Machine-learning estimates, not calculations

At the ML-r²SCAN+rVV10 level, SrHg(110) on holmium(10-10) shows an interfacial work of separation of 1.64 J/m².